Surrogate-model predictions for known or invented materials (not calculations):

According to ML-DFT-r2SCAN, amorphous Zn73Sn22Al5 oxide (remark: a learned potential made the glass) has a static relative permittivity ε_r of 13.5. At the ML-DFT-r2SCAN level, amorphous 63.8Lu2O3·27.6HfO2·8.6La2O3 (remark: a learned potential made the glass) shows a static relative permittivity ε_r of 16.9.